1. Pt (001)/NbSi2 (0001): ML-r2SCAN+rVV10 (remark: this method failed a lab check) separation work 5.27 J m-2
2. zirconyl sulphate (ZrO(SO4)) in Pnma: ML-DD-r2SCANH predicted energy gap 7.27 eV
3. As3Ga5Te3 in Pmm2: ML-HSE06, on the structure from r2SCAN+rVV10 ε∞ (HSE06) 10.3
4. CsLaTe3Zn in Cmcm, (130) surface plane: ML-r2SCAN+rVV10 valence band maximum below the vacuum level 4.71 eV
5. C3Sc2Ti in I4/mmm: ML-r2SCAN, quasi-harmonic to first order r²SCAN orientation-averaged coefficient of linear thermal expansion at 300 K 7.5 ppm/K
6. CsSe4SiTlZn in I222, (110) surface plane: ML-r2SCAN valence band maximum below the vacuum level 4.16 eV
7. S8V7 in P3121, (10-12) surface plane: ML-r2SCAN valence band maximum below the vacuum level 4.75 eV
8. skutterudite IrSb3 (110)/orthorhombic GeSe (001): ML-r2SCAN+rVV10 with HSE06 band edges hole barrier from IrSb3 into GeSe 0.46 eV
9. 1L SnSe on a NiSi2 (111) electrode: ML-r2SCAN+rVV10 unrelaxed interfacial cleavage energy 0.98 J m-2
10. Y4ErAl2InO12 in P1, neutral O vacancy, O-rich: ML-r2SCAN E_f 5.36 eV
11. amorphous Si48Na27Al25 oxynitride with 12% N: ML-r2SCAN (remark: a learned potential made the glass) static relative permittivity 6.27
12. ZrRu on InGaAs2(110): ML-r2SCAN with HSE06 band edges (remark: this method failed a lab check) Ec − EF at the interface -0.18 eV